Estimated by a model fitted to DFT

* film of P4$_1$2$_1$2 SiO$_2$(101) on I-42d CuBS$_2$(103): ML-estimated r2SCAN+rVV10 work of separation per unit area 1.9 J/m2
* film of Fm-3m KI(110) on P-4m2 AlInP$_2$(100) [zincblende (110)]: ML-estimated r2SCAN+rVV10 work of separation per unit area 0.3 J/m2
* film of R-3 NaBiO$_3$(0001) on P4$_2$/mnm NiF$_2$(101): ML-estimated r2SCAN+rVV10 work of separation per unit area 0.5 J/m2
* F-43m CdSe(110) on F-43m BeSe(110): ML-estimated r2SCAN+rVV10 work of separation per unit area 0.3 J/m2
* film of Im-3m K(100) on Pm-3m YMg(100): ML-estimated r2SCAN+rVV10 work of separation per unit area 0.6 J/m2
* film of Pm-3m Sr$_3$BiN(110) on P2/c InTaO$_4$(110): ML-estimated r2SCAN+rVV10 work of separation per unit area 2 J/m2
* Cmcm TaB(010) on Immm CsS(101): ML-estimated r2SCAN+rVV10 (remark: this method failed a lab check: work of separation) work of separation per unit area 0.8 J/m2
* P-62m TaN(10-10) on I-42d CuInS2(110): ML-estimated r2SCAN+rVV10 (remark: this method failed a lab check: work of separation) work of separation per unit area 2.3 J/m2
* film of P6$_3$/mmc Ti$_2$AlC(0001) on P6/mmm YbSi$_2$(10-11): ML-estimated r2SCAN+rVV10 work of separation per unit area 3.5 J/m2
* Au(001) on a Ti$_2$N(110) (anti-rutile structure) substrate: ML-estimated r2SCAN+rVV10 (remark: this method has passed no lab check, and failed one on pairs that react) interface separation energy 3.6 J/m2
* Fm-3m Ag(100) on Pm-3m HoMg(100): ML-estimated r2SCAN+rVV10 work of separation per unit area 2.3 J/m2
* film of I4$_1$/amd YSi$_2$(001) on F-43m GaP(100): ML-estimated r2SCAN+rVV10 (remark: this method failed a lab check: work of separation) work of separation per unit area 2.4 J/m2
* film of Cmcm TiSi$_2$(001) on Cmcm BaPdS$_2$(110): ML-estimated r2SCAN+rVV10 (remark: this method failed a lab check: work of separation) work of separation per unit area 0.7 J/m2
* film of P-31m PbSb$_2$O$_6$(11-20) on R-3 CaSnO$_3$(01-12): ML-estimated r2SCAN+rVV10 work of separation per unit area 2 J/m2
* film of Pm-3m HfIr$_3$(110) on Pm-3m Sr$_3$SnO(100): ML-estimated r2SCAN+rVV10 work of separation per unit area 2.7 J/m2
* film of Pm-3m LaSn$_3$(100) on Fm-3m BaF$_2$(110): ML-estimated r2SCAN+rVV10 (remark: this method failed a lab check: work of separation) work of separation per unit area 0.6 J/m2